Machine-learning estimates, not calculations

Compound, Case, Functional, Binding energy Eb for neutral defects (energy cost of separating the pair) [eV]
monoclinic HfO2, C_O-Cu_Hf associate, surrogate HSE06, 7.08